Estimates, from a fitted model

Columns: ML-estimated band-gap energy [electron-volts]; ML-estimated Debye temperature Θ_D [kelvin]; ML-estimated formation enthalpy [eV/atom]; ML-estimated thermal conductivity κ [W/(m K)]; ML-estimated melting temperature T_m [K]
NaFeTe₀.₀₄S₁.₉₆ is 1.3 251 -0.89 3.68 1061
In0.99Si0.01Se is 1.3 172 -0.60 6.1 1129
Tl2Sn(PS3)2 is 2.3 168 -0.42 0.61 817
Ca2Sb2Se5 is 1.2 213 -1.09 1.00 1134
Li₀.₇₅Cu₀.₂₅GaGe₂Se₆ is 2.2 214 -0.59 1.17 954
Ca2AlSbO6 is 4.7 664 -2.93 4.27 2178
SrLiPS₄ is 3.8 287 -1.31 1.53 1145
As4EuS7 is 1.5 222 -0.57 1.10 802
cobalt(III) bromide is 1.8 147 -0.59 1.28 503
SnNi0.03Pt1.97Se6 is 0.9 207 -0.42 4.16 1137
Rb₃Zn₁₅Sb₂As₉ is 0.61 215 -0.34 1.19 1158
Ni₀.₉₂Cu₀.₀₈O is 3.1 561 -1.22 14.6 1951
Sr₂.₄V₂Ca₀.₆O₈ is 3.5 411 -3.05 1.96 1761
Tb2Se3 is 1.8 239 -2.11 1.36 1941
Cu₂ZnSn₀.₀₆Si₀.₉₄Se₄ is 2.0 270 -0.52 2.00 1245
SrMgBiF is 1.0 250 -1.97 2.17 1367
LiMg0.95Zn0.05N is 3.2 801 -0.82 6.8 1464
monoclinic ZnSnPb₂O₆ [C2/c, no. 15] is 2.1 304 -1.43 1.77 1324
Pb₀.₈₇Tl₀.₁₃Se is 0.26 160 -0.47 0.78 1153
SNiGe is 0.47 428 -0.46 5.6 1230
H₅PbGa₂SN₆Cl is 2.7 266 -0.19 1.42 701
ZnBBrO₂ is 5.3 271 -2.01 2.72 957
In₁.₉Zn₀.₁Cl₃ is 2.9 146 -1.11 0.51 496
CdF₃Na is 6.5 326 -2.62 2.27 1107
CaZrSiO₅ is 5.9 565 -3.53 3.95 1988
Ni₂Ta₅Cl₄O₂ is 0.9 233 -1.37 1.99 1378
NaPb₂CO₃F₃ is 4.4 234 -2.00 0.83 957
Mg₀.₃Mn₀.₇I₂O₆ is 3.2 260 -0.83 1.41 822
Yb₂B(PO₄)₃ is 4.2 476 -3.05 3.72 1599
InBi₂Se₄Cl is 1.1 178 -0.54 0.55 1013
Zn₀.₈₄Ba₀.₁₆O is 3.3 374 -2.00 3.59 1858
Te₀.₃₄Se₀.₆₆ is 1.2 160 -0.03 1.59 626